crystal, functional, remark, work of separation [J/m²]
bilayer CuSe2Cl, ML-r2SCAN+rVV10, this method failed a lab check, 0.284
BL Ta3IrSe8, ML-r2SCAN+rVV10, this method failed a lab check, 0.342
BL Mn2NiSe4, ML-r2SCAN+rVV10, this method failed a lab check, 0.471
BL NaTaCl6, ML-r2SCAN+rVV10, this method failed a lab check, 0.217
BL Mn5P2S4, ML-r2SCAN+rVV10, this method failed a lab check, 0.397
bilayer TaTcSe4, ML-r2SCAN+rVV10, this method failed a lab check, 0.349
BL CrSbSe3, ML-r2SCAN+rVV10, this method failed a lab check, 0.314
bilayer TaSe2, ML-r2SCAN+rVV10, this method failed a lab check, 0.359
BL CuC3NH4I, ML-r2SCAN+rVV10, this method failed a lab check, 0.224
BL Ni4Co2VSe12, ML-r2SCAN+rVV10, this method failed a lab check, 0.492
BL GeBi2Se4, ML-r2SCAN+rVV10, this method failed a lab check, 0.302
BL CaPS3, ML-r2SCAN+rVV10, this method failed a lab check, 0.203